Estimated by a model fitted to DFT

When Si-site N neighboring C-site B in 4H-SiC (P6₃mc) is calculated with ML-HSE06, the binding energy (positive if they attract) (B_C(0) + N_Si(+1) → B_C–N_Si(+1)) is 1.67 eV. When Zn-site Zr neighboring Se-site S in ZnSe is calculated with ML-HSE06, the binding energy (positive if they attract) (Fermi level at the conduction band's bottom) is 0.24 eV. We ran estimated HSE06 on the Ga self-interstitial neighboring O-site Br in β-Ga₂O₃ (C2/m) and found that its binding energy (positive if they attract) (Fermi level at the host's own trapped hole's level) is -0.96 eV. When a F interstitial neighboring N-site S in GaN is calculated with surrogate HSE06, the binding energy (positive if they attract) (S_N(+1) + F_i(+1) → S_N–F_i(+2)) is -0.28 eV. When B-site In neighboring B-site Ga in h-BN is calculated with estimated HSE06, the binding energy (positive if they attract) (between neutral defects) is -0.12 eV. When a Na interstitial neighboring Hf-site As in monoclinic ordered Hf₀.₅Zr₀.₅O₂ (Pc) (chemically ordered alloy) is calculated with ML-HSE06, the binding energy (positive if they attract) (As_Hf(+1) + Na_i(+1) → As_Hf–Na_i(+2)) is 0.33 eV. When interstitial C next to interstitial Fe in monoclinic HfO2 (P21/c) is calculated with ML-estimated HSE06, the binding energy (positive if they attract) (C_i(-1) + Fe_i(+1) → C_i–Fe_i(0)) is 1.44 eV. When Au on Si's site next to interstitial Cl in diamond cubic Si (Fd-3m) is calculated with ML-predicted HSE06, the binding energy (positive if they attract) (Au_Si(0) + Cl_i(+1) → Au_Si–Cl_i(+1)) is 0.85 eV. We ran surrogate HSE06 on P on O's site next to interstitial H in InGaZnO4 (P2/m) (an ordered alloy) and found that its binding energy (positive if they attract) (P_O(-1) + H_i(+1) → P_O–H_i(0)) is 1.01 eV. When a Co interstitial neighboring Ge-site B in rutile GeO₂ is calculated with ML-estimated HSE06, the binding energy (positive if they attract) (B_Ge(-1) + Co_i(+2) → B_Ge–Co_i(+1)) is 1.88 eV. When interstitial Cu next to interstitial K in alpha-quartz SiO2 (P3221) is calculated with ML-estimated HSE06, the binding energy (positive if they attract) (Cu_i(+2) + K_i(+1) → Cu_i–K_i(+3)) is -1.35 eV. When P on O's site next to a vacancy of Be in wurtzite BeO (P63mc) is calculated with ML-HSE06, the binding energy (positive if they attract) (Fermi level at mid-gap) is 0.22 eV. We ran ML-estimated HSE06 on interstitial F next to interstitial Na in θ-Al2O3 (C2/m) and found that its binding energy (positive if they attract) (Fermi level at the conduction band's bottom) is 0.59 eV. We ran estimated HSE06 on a Zr vacancy neighboring Zr-site Mg in monoclinic ZrO₂ and found that its binding energy (positive if they attract) (Mg_Zr(-2) + v_Zr(-4) → Mg_Zr–v_Zr(-6)) is -1.08 eV. We ran estimated HSE06 on Sc-site Y neighboring O-site As in cubic Sc₂O₃ (Ia3̄) and found that its binding energy (positive if they attract) (between neutral defects) is 0.15 eV. We ran ML-HSE06 on O-site Br neighboring Sn-site Ba in rutile SnO₂ (P4₂/mnm) and found that its binding energy (positive if they attract) (between neutral defects) is 3.18 eV. We ran ML-HSE06 on a nitrogen divacancy in β-Si₃N₄ and found that its binding energy (positive if they attract) (v_N(-2) + v_N(-1) → v_N–v_N(-3)) is 0.6 eV. We ran ML-estimated HSE06 on I on P's site next to Sr on Ga's site in zinc-blende GaP (F-43m) and found that its binding energy (positive if they attract) (between neutral defects) is 2.36 eV. We ran ML-HSE06 on Al-site Ga neighboring N-site Cl in AlN and found that its binding energy (positive if they attract) (Cl_N(0) + Ga_Al(0) → Cl_N–Ga_Al(0)) is 0.67 eV. When In-site Ni neighboring In-site Al in bixbyite In₂O₃ (Ia3̄) is calculated with ML-HSE06, the binding energy (positive if they attract) (Fermi level at the conduction band's bottom) is 0 eV. We ran ML-predicted HSE06 on a Cu interstitial neighboring Hf-site P in hafnon (HfSiO₄) and found that its binding energy (positive if they attract) (P_Hf(-1) + Cu_i(+1) → P_Hf–Cu_i(0)) is 2.39 eV. When a H interstitial neighboring O-site As in ZnO is calculated with ML-HSE06, the binding energy (positive if they attract) (As_O(+1) + H_i(+1) → As_O–H_i(+2)) is -0.2 eV. When As-site S neighboring As-site F in GaAs is calculated with estimated HSE06, the binding energy (positive if they attract) (F_As(-2) + S_As(+1) → F_As–S_As(-1)) is 1.06 eV. We ran estimated HSE06 on an O interstitial neighboring a Fe interstitial in Ge and found that its binding energy (positive if they attract) (Fe_i(+1) + O_i(0) → Fe_i–O_i(+1)) is 0.41 eV.